Crystal, Space group, Method, Result
La2Pd12Au5, R-3m, ML-r2SCAN, wavelength at the reflectance minimum 490 nm
BaCaFeSnO6, F-43m, ML-r2SCAN+U, calculated density 5.8 g/cm³